Crystal & Space group & Theory & Reflectance (λ = 633 nm) [%] \\
\hline
rhombohedral C1 S1 Ti6 & R-3 & ML-r²SCAN & 54.1 \\
monoclinic La4 N2 S1 Sb2 & C2/m & ML-r2SCAN+rVV10 & 29.5 \\